Estimates, from a fitted model

Each compound, then its ML-estimated static permittivity
indium oxide chloride = 9
Ag0.8Rb0.2GdF4 = 9
Ba2ZnTeO6 = 16
Li3IO = 11
Sr0.94Zn0.06As2 = 18
CeGeTaO6 = 25
Li3.12P0.8V0.2O4 = 6.8
Sr2CdGe2O7 = 10
ScCo2RuO6 = 19
CdNbO3 = 32
CaSn0.44Ge0.56O3 = 16
NMgVO4 = 7.7
hexagonal Al0.96In0.04N (P6_3mc, No. 186) = 9
LaHSO5 = 10
MgMnO2 = 13
NiO4Cl2 = 5.5